# Output of a DFT surrogate for materials that may not exist (not calculations)

At the ML-r2SCAN+rVV10 level, Fe3S3I (Pnma, No. 62) (remark: without LO-TO splitting) shows a highest phonon wavenumber at q = 0 (without LO–TO splitting) of 387 1/cm.

At the ML-r2SCAN with HSE06's shift level, a-Al-Ti-Si-Ca-O (cation ratio Al:Ti:Si:Ca = 65:21:9:5) (remark: a learned potential made the glass; this method failed a lab check) shows a predicted optical band gap E_g from the Tauc plot of 4.45 eV.

At the ML-r2SCAN meta-GGA level, HfCu4Te4 (P-43m, No. 215) shows a G-modulus of 28.4 GPa.

According to ML-r2SCAN meta-GGA, Na15Y2TlS12 (P1) has a high-frequency dielectric constant ε_∞ (r2SCAN) of 4.02.

According to ML-r2SCAN+rVV10, amorphous Nb-doped GeO2 (23 cation % Nb) (remark: a learned potential made the glass) has a gravimetric density of 3.74 g/cm3.

According to ML-HSE06+SOC, an AlGaN (Al content 62.5%)/In0.0625Al0.1875Ga0.75N heterostructure on a (0001) Al0.1875Ga0.8125N substrate (remark: this method failed a lab check) has a CBO (second layer relative to the first layer) of -0.73 eV.

According to ML-r2SCAN meta-GGA, GaAu6Ag (P4/mmm, No. 123) has a G-modulus of 16.4 GPa.

At the ML-r2SCAN meta-GGA level, Sn12Pt4Ba (Cmce, No. 64) shows a G-modulus of 32.0 GPa.

According to ML-r2SCAN+rVV10, the Al3Ni(1 0 1) surface (I4/mmm, No. 139) has an E_vac − E_F of 4.37 eV.

According to ML-r2SCAN meta-GGA, amorphous Zn38Si31Ge19As12 oxide (remark: a learned potential made the glass) has a low-frequency dielectric constant of 7.8.

According to ML-r2SCAN with HSE06's shift, a-Ta-Hf-Nb-O (cation ratio Ta:Hf:Nb = 72:18:10) (remark: a learned potential made the glass; this method failed a lab check) has a predicted optical band gap E_g from the Tauc plot of 4.56 eV.

According to ML-r2SCAN+rVV10, ordered Rb0.5Li0.5InCl4 (R-3, No. 148) has a hole eff. mass of 7.3 m_e.

According to an ML model of a learned potential, amorphous gallium-antimony-tellurium-selenium (9 at.% Ga, 8 at.% Sb, 35 at.% Te and 48 at.% Se) has a specific mass of 5.13 g/cm3.

According to ML-r2SCAN meta-GGA, Ga2Al3Ge2 (C2/m, No. 12) has a compression modulus of 69 GPa.

At the ML-r2SCAN with HSE06's shift level, a-La44.6Al2.3O18.6N34.5 (remark: a learned potential made the glass; this method failed a lab check) shows a predicted optical band gap E_g from the Tauc plot of 2.53 eV.

According to ML-r2SCAN+U, BiCa15V16O48 (P1) has a compression modulus of 176 GPa.